Estimates for ideal, clean interfaces

Pt(001) on Al-ended AlB2(0001) (aluminium diboride structure) by ML-predicted r2SCAN+rVV10 (remark: this method has passed no lab check, and failed one on pairs that react) → work of separation 5.9 J/m²
cubic Ir(111) with a hexagonal Zr₅Al₃C(0001) overlayer by ML-predicted r2SCAN+rVV10 → work of separation 5.1 J/m²
P63/mmc SrAgP(0001) on P63/mmc WS2(0001) by ML-predicted r2SCAN+rVV10 → work of separation 0.9 J/m²
tetragonal Ti₂N(111) with a fcc Pt(100) overlayer by ML-predicted r2SCAN+rVV10 → work of separation 5.9 J/m²
P42/mnm TaO2(100) on Pm-3m PrB6(111) by ML-predicted r2SCAN+rVV10 → work of separation 1.4 J/m²
hexagonal MoSe₂(0001) with a L10 MnPt(001) overlayer by ML-predicted r2SCAN+rVV10 (remark: this method failed a lab check: work of separation) → work of separation 1.2 J/m²
orthorhombic Ag₂SO₄(001) with a tetragonal NbPd₃(112) overlayer by ML-predicted r2SCAN+rVV10 (remark: this method failed a lab check: work of separation) → work of separation 1.9 J/m²
orthorhombic YCuS₂(100) with a cubic YMg(100) overlayer by ML-predicted r2SCAN+rVV10 (remark: this method failed a lab check: work of separation) → work of separation 1.4 J/m²
trigonal Ti₂O(0001) with an orthorhombic CrB(111) overlayer by ML-predicted r2SCAN+rVV10 → work of separation 5.4 J/m²
rhombohedral Ba₃As₂O₈(0001) with a fcc Co(111) overlayer by ML-predicted r2SCAN+rVV10 (remark: this method failed a lab check: work of separation) → work of separation 0.4 J/m²
orthorhombic Rb₂P₃(001) with a hexagonal Na₃As(101̄0) overlayer by ML-predicted r2SCAN+rVV10 → work of separation 0.3 J/m²
tetragonal InPS₄(100) with a hexagonal Zr(101̄0) overlayer by ML-predicted r2SCAN+rVV10 (remark: this method failed a lab check: work of separation) → work of separation 3.1 J/m²
CsCl-type TlCl(100) with a monoclinic Ta₂Te₃(201̄) overlayer by ML-predicted r2SCAN+rVV10 (remark: this method failed a lab check: work of separation) → work of separation 0.3 J/m²
rhombohedral KErTe₂(0001) with a cubic MgAu(100) overlayer by ML-predicted r2SCAN+rVV10 (remark: this method failed a lab check: work of separation) → work of separation 0.3 J/m²
cuprite Cu₂O(111) with a rhombohedral RbHoO₂(0001) overlayer by ML-predicted r2SCAN+rVV10 → work of separation 0.6 J/m²
tetragonal CuAlS₂(110) with a hexagonal Cd(0001) overlayer by ML-predicted r2SCAN+rVV10 (remark: this method failed a lab check: work of separation) → work of separation 0.5 J/m²
tetragonal TmOI(001) with a tetragonal Cu₂ZnGeS₄(001) overlayer by ML-predicted r2SCAN+rVV10 → work of separation 0.4 J/m²
Tl(0001)–VC(110) interface by ML-predicted r2SCAN+rVV10 (remark: this method has passed no lab check, and failed one on pairs that react) → work of separation 1.8 J/m²
P21/c Pt5Se4(001) on P3121 BiPO4(10-10) by ML-predicted r2SCAN+rVV10 (remark: this method failed a lab check: work of separation) → work of separation 0.5 J/m²
cubic AgCl(100) with a tetragonal K₂UO₄(001) overlayer by ML-predicted r2SCAN+rVV10 → work of separation 0.4 J/m²
TiO₂(112) (I4₁/amd) with an orthorhombic Ge₂ON₂(110) overlayer by ML-predicted r2SCAN+rVV10 → work of separation 2 J/m²
Pnnm FeP2(101) on F-43m CdS(100) by ML-predicted r2SCAN+rVV10 → work of separation 1.6 J/m²
rhombohedral CaCN₂(112̄0) with an orthorhombic CaZrO₃(001) overlayer by ML-predicted r2SCAN+rVV10 → work of separation 1.4 J/m²
trigonal Ti₂O(011̄1) with an orthorhombic Pd₃B(001) overlayer by ML-predicted r2SCAN+rVV10 → work of separation 3.4 J/m²